Estimates, from a fitted model

# ML-estimated bandgap [eV]; ML-estimated thermal conductivity [W/(m K)]; ML-estimated average atomic volume [Å³ per atom]; ML-estimated Young modulus [GPa]; ML-estimated highest zone-centre phonon frequency [cm⁻¹]
InPb2S6Ta, 1.30, 0.70, 23, 56, 373
Ga0.08Li0.92CdP (F-43m), 1.38, 3.83, 19.0, 90, 337
LiIn0.98Ga0.02O2, 4.07, 5.2, 10.8, 143, 579
monoclinic Nb3Cu0.96Zn0.04O8 (P21/c, No. 14), 1.47, 2.08, 11.4, 144, 878
trigonal Nd0.02Tb0.98AgMnAs2 (P-3m1, No. 164), 0.54, 1.79, 20, 94, 230
hexagonal Mn0.9Hg0.1Te (P63/mmc, No. 194), 1.17, 1.33, 26, 49.1, 195
monoclinic Tl2Se0.3Te0.7I6 (P21/c, No. 14), 1.43, 0.341, 40, 17.5, 176
P6Fe4Cu3O24, 2.08, 4.43, 11.0, 128, 1188
SrLiCO3F, 6.71, 1.92, 13.2, 70, 1518
LaGeHSe2, 1.60, 1.31, 23, 53, 1482
In0.18Ga0.82P (F-43m), 2.25, 21.5, 21, 123, 379
Cu2.06Zn1.02Ge0.57Si0.369Sn0.041Se4, 1.52, 1.98, 22, 74, 391
Sr0.6432Ba0.0268S2, 2.55, 1.50, 23, 58, 469
Al5Ni2O12, 2.23, 7.8, 9.3, 284, 819
Er0.92Tm0.08BiMo2O9, 2.87, 1.46, 14.3, 91, 924
Sb2S2.7O0.3, 1.70, 1.05, 24, 40.1, 457
Eu3BSe3O3, 1.49, 2.07, 18.7, 76, 793
Li0.2Tl3.8SnSe3, 0.61, 0.400, 29, 33.1, 198
Rb0.25K0.75F, 10.20, 2.59, 20, 39.9, 215
AlH7C3O2, 6.10, 2.73, 9.8, 19.6, 3272
P1.98As0.02Se3, 2.35, 1.77, 26, 29.5, 456
Ba0.96Ca0.04Cu2SiSe4, 2.56, 0.67, 24, 61, 428
CrNaAsS4, 1.48, 1.21, 22, 39.4, 421
AlK3Sb2, 1.21, 1.12, 36, 21.1, 344